Estimates, from a fitted model

Note that the room-temperature ML-estimated volume modulus of Cd1 Co1 O2 is 138 GPa. Note that the room-temperature ML-estimated volume modulus of As2Te2S is 39.9 GPa. Note that the room-temperature ML-estimated shear modulus of Mo1 Sb1 Ta1 is 62 GPa. Note that the room-temperature ML-estimated ionisation energy of Cs3 F12 Na3 Ti2 is 4.13 eV. Note that the room-temperature ML-estimated band gap of Ba6 Ge3 In4 Se15 is 2.11 eV. Note that the room-temperature ML-estimated band gap of TlHg₄As₅.₃₈Cl₀.₆₂ is 0.25 eV. Note that the room-temperature ML-estimated lattice parameter a of O₀.₂₅B₃.₉₇₂C [R3̄m, #166] is 0.4705 nm. Note that the room-temperature ML-estimated microhardness of Al5 Nd3 O12 is 22.6 GPa. Note that the room-temperature ML-estimated shear modulus of Be₀.₆Mg₂.₄Sb₀.₉₉₅Bi₀.₉₉₅Te₀.₀₁ is 16.2 GPa. Note that the room-temperature ML-estimated Young modulus of Fe2 Si3 Tm2 is 180 GPa. Note that the room-temperature ML-estimated volume modulus of Mn3 Mo8 Nb2 is 207 GPa. Note that the room-temperature ML-estimated volume per atom of Eu1 F1 Hg1 S1 is 21.5 Å³. Note that the room-temperature ML-estimated band gap of Rb3B6BrO10 is 6.36 eV. Note that the room-temperature ML-estimated volume modulus of Ca1 Fe1 O9 Si2 Tm2 is 152 GPa. Note that the room-temperature ML-estimated highest phonon frequency of Yb2OsO5 [I4/m] is 700 cm-1. Note that the room-temperature ML-estimated total thermal conductivity of Ga2 Lu2 Se1 Te5 is 2.08 W/(m K).